Estimates, from a fitted model

Columns: ML-estimated direct bandgap [eV]; ML-estimated mean atomic volume [Å³]
P2_12_12_1 Ag3PS3 | 2.5, 21
Cu3O (copper oxide) | 1.4, 12.5
Cd0.73Zn0.27O (cadmium zinc oxide) (Fm-3m) | 2.5, 12.2
SmBiO3 (samarium bismuth oxide) | 3.6, 15.7
C13H16Fe | 3.3, 8.7
BaP5 | 2.3, 25
Sc1.6Fe0.4O3 (scandium iron oxide) | 3.4, 11.4
ZnZrN2 (zinc zirconium nitride) | 3.4, 12.4
GeS0.2Se0.8 | 1.3, 22
N2H8RuCl6 | 2.2, 13.9
In0.56Ga0.44As0.6P0.4 | 1.4, 24
SbI | 1.0, 38
Cd0.9Cu0.1O (cadmium copper oxide) | 1.6, 13.3
Mn2BiTaO6 (manganese bismuth tantalum oxide) | 2.4, 12.6
Ge0.6Sn0.4S | 1.4, 22
Pnma Ge0.18Sn0.82S | 1.3, 24
Bi2Mn2Rb3S2Cl9 | 3.1, 29
Eu2AsBr | 1.4, 31
Hf0.16Ta0.5N0.84O1.5 | 3.5, 13.8
Al1.6Fe0.4O3 (aluminum iron oxide) | 3.5, 9.4
Al0.01Ga1.99O3 (aluminum gallium oxide) | 5.2, 10.4
Ge0.64Sn0.36Se | 0.9, 24
CAs2Cl2 | 3.2, 25
Nb2GeSe6 | 0.9, 23